Be2PdSe2S (P-4m2, no. 115), (001) surface plane | ML-r²SCAN | ionization energy 5.60 eV
AgInAs2Se6 (P-31c, no. 163), temperature: 300 | ML-r²SCAN | direction-averaged phonon thermal conductivity of the isotopically pure crystal at room temperature from the Boltzmann transport equation with r2SCAN 0.63 W/mK
Ca2La3Ir2 (C2/m, no. 12) | ML-r²SCAN | E_f -0.51 eV per atom
HoYZn (Pnma, no. 62) | ML-r²SCAN | B0 56 GPa
ScVO4 (I41/a, no. 88), carbon replacing oxygen | ML-r2SCAN with HSE06 band edges (remark: further charges may be stable) | (+/0) thermodynamic transition level above the valence band edge 2.91 eV
EuAu2 (P63/mmc, no. 194) | ML-r²SCAN | shear modulus μ 22.8 GPa
ScAl(BiO3)2 (R-3, no. 148), (01-12) surface plane, from the bulk band edges | ML-r²SCAN | ionization energy 5.31 eV
P21/m MoTe2(001) contact on R-3 SbI3(01-12) | ML-r2SCAN+rVV10 with HSE06 band edges (remark: this method failed a lab check) | Ec − EF at the interface 0.78 eV
CuBe2GaS4 (I-42m, no. 121), tin replacing gallium | an ML model of the study of a defect (r2SCAN, against HSE06's band edges) (remark: further charges may be stable) | defect formation energy (DFE) with EF at the center of the band gap, under defect-favoring growth conditions 1.45 eV
Co2BMg3 (Cmmm), (132) surface | an ML model of the study of adsorption in HSE06 (starting from r2SCAN+rVV10's structures) | hydrogen adsorption energy calculated with the HSE06 hybrid functional -0.78 eV
LaGaO3 (R-3c), O vacancy | ML-HSE06 (remark: further charges may be stable) | (+/0) thermodynamic transition level above the valence band edge 3.49 eV
LiLu3Te4 (I4/mmm, no. 139), (100) surface plane | ML-RPBE | S adsorption energy (RPBE) -1.34 eV